crystal; symmetry; method; remark; result
Ca0.6Hf0.4O1.4/4H-SiC stack; -; ML-r2SCAN with hybrid band edges; "a learned potential made the glass; this method failed a lab check"; electron injection barrier 0.06 eV
GaLaAs2; P-4m2; ML-r2SCAN+rVV10; -; modulus of elasticity in shear 31.4 GPa
SnGe4Si3; I-42m; ML-DFT-r2SCAN; -; ΔH_f 0.06 eV per atom
rhombohedral Cr5CoAg2; R-3m; ML-DFT-r2SCAN; -; ΔH_f 0.24 eV per atom
NbPd3 on SiGe(001); -; ML-DFT-r2SCAN; -; interface energy per unit area -0.01 J/m²
NbN (100)–SnO monolayer interface; -; ML-r2SCAN+rVV10; -; ideal work of separation (unrelaxed) 1.16 J/m²
monoclinic Sr2ZnSbP(10-1) slab; P21/m; ML-r2SCAN+rVV10; -; VBM depth below vacuum 3.74 eV
tetragonal Sr2Zn4Mn2P2Te5(001) slab; I-4m2; ML-r2SCAN+rVV10; -; E_surf 0.64 J/m²
monoclinic VSn2As2Rh5; C2/m; ML-DFT-r2SCAN; -; ΔH_f -0.45 eV per atom
orthorhombic NbCuP2(101) slab; Pnma; ML-DFT-r2SCAN; -; work function φ 4.92 eV
InAs0.875Sb0.125/In0.4375Al0.4375Ga0.125As0.8125Sb0.1875 on InAs(001); -; ML-HSE06 with spin–orbit coupling; this method failed a lab check; valence band offset (InAs0.875Sb0.125 relative to In0.4375Al0.4375Ga0.125As0.8125Sb0.1875) 0.09 eV
trigonal Li2CeP2; P-3m1; ML-DFT-r2SCAN; -; ΔH_f -1.16 eV per atom